| formula | symmetry | system | theory | E_form [eV] |
|---|---|---|---|---|
| Cs₂CuBr | P4/mmm | neutral vacant Cs site, Cs-rich | ML-r²SCAN+rVV10 | 1.8 |
| LaAgCr2 | Cmcm | neutral La vacancy, La-rich | ML-PBEsol | 3.1 |